Estimates, from a fitted model

Table. ML-estimated thermal conductivity [W/(cm K)].
ZrBa2SiS6: 0.0084
GeNi2: 0.220
Ca2Ga4SnO10: 0.0234
SrTe2: 0.0142
LiY0.15Lu0.85F4: 0.0388
Ca0.6Sr0.4F2 (Fm-3m): 0.0427
Ca3.65Y0.35Bi3: 0.0085
Si0.88Ge0.12Cd2: 0.0379